formula & space group & case & theory & remark & result \\
\hline
double-layer NbNi2Br2 & - & - & ML-r2SCAN+rVV10 & this method failed a lab check & separation energy per unit area 0.30 J/m² \\
AgYO3 & Cmmm & - & ML-r2SCAN+U & - & ΔHf -2.0 eV per atom \\
Li3BO3 & P21/c & N on O's site & ML-HSE06 & further charges may be stable & (0/-) CTL above the VBM 3.2 eV \\
calcium digermanide (CaGe2) & C2/m & neutral vacant Ge site (VGe), in the germanium-rich limit & ML-r2SCAN & - & E_f 0.9 eV \\
Na2Y2HfSe9S2 & C2/m & - & ML-r2SCAN+rVV10 & - & valence-band hole effective mass 0.9 m_0 \\
Ir(111) on Mg-terminated KMgF3(001) & - & - & ML-r2SCAN+rVV10 & this method failed a lab check & interface separation energy 0.6 J/m² \\
InAs/In0.375Al0.1875Ga0.4375Sb interface, (001) orientation, at the in-plane lattice constant of In0.5625Ga0.4375As & - & - & ML-HSE06 + SOC & this method failed a lab check & valence-band edge of InAs above that of In0.375Al0.1875Ga0.4375Sb -0.8 eV \\
HI2O5F & P1 & - & ML-r2SCAN+rVV10 & - & bulk elastic modulus 29 GPa \\
amorphous SiO2/HfO2 with an oxide layer of 75% Si and 25% Na & - & - & ML-r2SCAN & a learned potential made the glass; this method failed a lab check; the HfO2 is largely crystalline & gate threshold voltage shift -0.62 V \\
Fe4CoIr5 & Pmmm & neutral vacant Ir site (VIr), in the iridium-rich limit & ML-r2SCAN & - & E_f 1.7 eV \\
GaAl2Sb3 & P6_3mc & - & ML-r2SCAN+rVV10 & - & G-modulus 33 GPa \\
NaBa3TaO6 & R-3c & - & ML-r2SCAN & - & electron effective mass 1.1 m_0 \\